Estimates for ideal, clean interfaces

{"compound": "TiCoSb(110)/ZnTe(100) stack", "method": "ML-estimated r2SCAN+rVV10", "W_sep [J/m2]": 1.53}
{"compound": "P21/m Nb2Se3(10-1) on P63mc GaN(10-10)", "method": "ML-estimated r2SCAN+rVV10", "remark": "this method failed a lab check: work of separation", "W_sep [J/m2]": 0.56}
{"compound": "TiSi(110)/CsCl(110) stack", "method": "ML-estimated r2SCAN+rVV10", "remark": "this method failed a lab check: work of separation", "W_sep [J/m2]": 0.64}
{"compound": "FeNi3(110)/Ti(0001) stack", "method": "ML-estimated r2SCAN+rVV10", "W_sep [J/m2]": 5.38}
{"compound": "BiGaO3(100)/CuBS2(101) stack", "method": "ML-estimated r2SCAN+rVV10", "W_sep [J/m2]": 1.02}
{"compound": "Co(0001) coating on CaMoO4(112)", "method": "ML-estimated r2SCAN+rVV10", "remark": "this method failed a lab check: a work of adhesion's change between two substrates", "W_sep [J/m2]": 0.87}
{"compound": "Im-3m Nb(110) on F-43m TiNiSn(100)", "method": "ML-estimated r2SCAN+rVV10", "remark": "this method failed a lab check: work of separation", "W_sep [J/m2]": 3.35}
{"compound": "Pnma BaI2(001) on P42/mnm GeO2(101)", "method": "ML-estimated r2SCAN+rVV10", "W_sep [J/m2]": 0.54}
{"compound": "Ta2Ni(101)/NbPd3(101) stack", "method": "ML-estimated r2SCAN+rVV10", "W_sep [J/m2]": 5.5}
{"compound": "Pnma Cr3C2(100) on Pm-3m PbTiO3(100)", "method": "ML-estimated r2SCAN+rVV10", "remark": "this method failed a lab check: work of separation", "W_sep [J/m2]": 2.85}
{"compound": "Fm-3m Co(100) on I-42m Cu2CdGeTe4(001)", "method": "ML-estimated r2SCAN+rVV10", "remark": "this method failed a lab check: work of separation", "W_sep [J/m2]": 2.15}
{"compound": "Fe(110)/La4O4Se3(110) stack", "method": "ML-estimated r2SCAN+rVV10", "remark": "this method failed a lab check: work of separation", "W_sep [J/m2]": 1.6}